## Tl(0001) on ZrSiO4(100) (zircon structure)
ML-r2SCAN+rVV10 results
remark: this method failed a lab check
effective work of adhesion min(W_sep, 2γ_metal): 0.485 J m-2

## Rh(111) on NaCl(110)
ML-r2SCAN+rVV10 results
remark: this method failed a lab check
effective work of adhesion min(W_sep, 2γ_metal): 0.67 J m-2